BiLiSe2, ML-estimated Debye temperature Θ_D: 210 K (RT)
cubic Fe0.79Cu0.21 (Fm-3m, no. 225), ML-estimated Debye temperature Θ_D: 380 K (RT)